ML-HSE06 + spin-orbit coupling gives In0.125Al0.875As/In0.625Ga0.375P on Hg0.5Cd0.5S(110) (remark: this method failed a lab check) a band offset CBM(In$_{0.625}$Ga$_{0.375}$P) − CBM(In$_{0.125}$Al$_{0.875}$As) of -0.51 eV.